| Formula | Space group | Theory | C44 [GPa] |
|---|---|---|---|
| MgMnRu2C | P4/mmm | ML-DFT (r2SCAN) | 75 |
| TiBaGe2Si | I4mm | ML-DFT (r2SCAN) | 49 |
| Sc3Ni2Pt | Imma | ML-DFT (r2SCAN) | 49 |
| Tm2Ni9SnPt3O6 | Pnma | ML-DFT (r2SCAN) | 54 |
| La12ZrCo7 | R-3 | ML-DFT (r2SCAN) | 11 |
| CoCu4Au3 | I4/mmm | ML-DFT (r2SCAN) | 75 |
| ClAlZnIn | F-43m | ML-DFT (r2SCAN) | 12 |
| Rb2BeCr2O8 | R-3m | ML-DFT (r2SCAN) | 15 |
| C12H8CuIN4 | P-1 | ML-r2SCAN+rVV10 | 7 |
| LiSr3Ni2N3 | Cccm | ML-DFT (r2SCAN) | 34 |
| Hf2TiN | R-3m | ML-DFT (r2SCAN) | 79 |
| Mn2Rh8O | P4/mmm | ML-DFT (r2SCAN) | 132 |
| Sc4AuTePd2 | P2/m | ML-r2SCAN+rVV10 | 37 |
| Sr8Ca3YNi9Ag3 | Pmmm | ML-DFT (r2SCAN) | 19 |
| CuCd(SO4)2 | P21/c | ML-DFT (r2SCAN) | 35 |
| Ta6ZnAl | Pm-3 | ML-DFT (r2SCAN) | 48 |
| ScNb3S6 | P6322 | ML-DFT (r2SCAN) | 61 |
| Mg2GaSn2 | Cmc21 | ML-DFT (r2SCAN) | 10 |
| ScBeSi | P63/mmc | ML-DFT (r2SCAN) | 104 |
| CaBaIr4Ga4 | P4/mmm | ML-DFT (r2SCAN) | 41 |
| SrLa2Ca2O7 | I4mm | ML-r2SCAN+U | 39 |
| Ba2Pd3CuSn4 | P63mc | ML-DFT (r2SCAN) | 23 |
| C14H12CuN6MgO2 | C2/c | ML-r2SCAN+rVV10 | 9 |
| Nb10V6C | P-31m | ML-DFT (r2SCAN) | 50 |
| LaAsS3 | P21/c | ML-DFT (r2SCAN) | 24 |
| Sr3Ca3Zr4Ge4 | C2/m | ML-DFT (r2SCAN) | 29 |
| PbSnV2O8 | C2/m | ML-DFT (r2SCAN) | 34 |
| CdCoCu6Se8 | P312 | ML-DFT (r2SCAN) | 18 |
| Y4Al2Te | C2/m | ML-DFT (r2SCAN) | 43 |
| Sn3Pd4Pt3 | Pm | ML-DFT (r2SCAN) | 53 |
| Ga3AlSb4 | I-42m | ML-DFT (r2SCAN) | 42 |
| EuCa2As2 | P-3m1 | ML-DFT (r2SCAN) | 26 |